Estimated by a model fitted to DFT

3C-SiC (space group F-43m), Al on Si's site next to Lu on Si's site; ML-HSE06; binding energy (positive if they attract) (between neutral defects) 0.54 eV
monoclinic HfO2 (space group P21/c), Ba_Hf-Cr_i pair; ML-estimated HSE06 (remark: shallow levels aren't counted); -1/-2 level, VBM-referenced 4.27 eV
wurtzite AlN (space group P63mc), complex of a Mn atom occupying an Al site and Mo in place of one Al atom; ML-estimated HSE06; complex binding energy with E_F at mid-gap 0.82 eV